{"formula": "BaBe4SnO7", "sg": "P6_3mc, #186", "xc": "ML-r2SCAN+rVV10", "electron band mass [m0]": 0.52}
{"formula": "Zn3Al2O6", "sg": "I4/mmm, #139", "xc": "ML-r²SCAN", "electron band mass [m0]": 0.36}
{"formula": "La2Pa2Te2AsN3", "sg": "P6322", "xc": "ML-r²SCAN", "electron band mass [m0]": 1.63}
{"formula": "Mg7CdZn56O64", "sg": "Cm, #8", "xc": "ML-r²SCAN", "electron band mass [m0]": 0.267}
{"formula": "LiGdTe2", "sg": "R-3m, #166", "xc": "ML-r²SCAN", "electron band mass [m0]": 0.48}
{"formula": "HgMn(SAsN)4", "sg": "I-4, #82", "xc": "ML-r²SCAN", "electron band mass [m0]": 1.23}
{"formula": "LiRh(TeO3)2", "sg": "R-3, #148", "xc": "ML-r²SCAN", "electron band mass [m0]": 1.48}
{"formula": "La3AlPo6", "sg": "Pmma", "xc": "ML-r2SCAN+rVV10", "electron band mass [m0]": 0.48}
{"formula": "BaMg3O4", "sg": "Aem2, #39", "xc": "ML-r²SCAN", "electron band mass [m0]": 0.50}
{"formula": "Mn3AsBr3", "sg": "Pm-3m", "xc": "ML-r2SCAN+rVV10", "electron band mass [m0]": 0.65}
{"formula": "K2HfMo3I10Br4", "sg": "C2, #5", "xc": "ML-r2SCAN+rVV10", "electron band mass [m0]": 4.5}
{"formula": "NiGaAlS4", "sg": "Pmn2_1, #31", "xc": "ML-r2SCAN+U", "electron band mass [m0]": 3.8}
{"formula": "BaLa2O4", "sg": "I4_1/a, #88", "xc": "ML-r2SCAN, without spin-orbit coupling, over all directions", "electron band mass [m0]": 0.81}
{"formula": "Ba2InGaMo2O11", "sg": "P-1", "xc": "ML-r²SCAN", "electron band mass [m0]": 4.6}
{"formula": "Ca4Be3TlF17", "sg": "P-1, #2", "xc": "ML-r²SCAN", "electron band mass [m0]": 1.64}
{"formula": "Mn2SiS4", "sg": "Pnma, #62", "xc": "ML-r²SCAN", "electron band mass [m0]": 1.18}
{"formula": "MgSnN2", "sg": "I-42d", "xc": "ML-r²SCAN", "electron band mass [m0]": 0.181}
{"formula": "K2As4O11", "sg": "C2/m, #12", "xc": "ML-r²SCAN", "electron band mass [m0]": 0.50}
{"formula": "RbAgCeSe3", "sg": "Cmcm, #63", "xc": "ML-r2SCAN+rVV10", "electron band mass [m0]": 34}
{"formula": "C15H10BrFO", "sg": "P-1, #2", "xc": "ML-r2SCAN+rVV10", "electron band mass [m0]": 6.0}
{"formula": "MgMn2S4", "sg": "I4_1/amd, #141", "xc": "ML-r²SCAN", "electron band mass [m0]": 0.76}
{"formula": "Zr2Ni2InBi", "sg": "I-42d", "xc": "ML-r²SCAN", "electron band mass [m0]": 0.68}
{"formula": "Sr2ScCdP3O12", "sg": "P-1, #2", "xc": "ML-r²SCAN", "electron band mass [m0]": 0.65}
{"formula": "C24H36N2O6Ru2", "sg": "P-1, #2", "xc": "ML-r2SCAN+rVV10", "electron band mass [m0]": 14.4}
{"formula": "Fr2PdS2", "sg": "Immm, #71", "xc": "ML-r2SCAN+rVV10", "electron band mass [m0]": 1.08}
{"formula": "MgCdS2", "sg": "Cm", "xc": "ML-r2SCAN+rVV10", "electron band mass [m0]": 0.244}
{"formula": "C13H11NSTe", "sg": "P-1, #2", "xc": "ML-r2SCAN+rVV10", "electron band mass [m0]": 4.2}
{"formula": "GdMgGaO4", "sg": "Pnma, #62", "xc": "ML-r²SCAN", "electron band mass [m0]": 0.43}
{"formula": "ordered Sr0.5Ba0.5SeO4", "sg": "P-3m1, #164", "xc": "ML-r²SCAN", "electron band mass [m0]": 0.58}
{"formula": "olivine-type sodium tetrachlorozincate", "xc": "ML-r²SCAN", "electron band mass [m0]": 0.48}
{"formula": "SrPbZn2O2Se2", "sg": "P3m1, #156", "xc": "ML-r²SCAN", "electron band mass [m0]": 0.34}
{"formula": "S18H14Cl4I2Sb4", "sg": "C2/m, #12", "xc": "ML-r2SCAN+rVV10", "electron band mass [m0]": 1.06}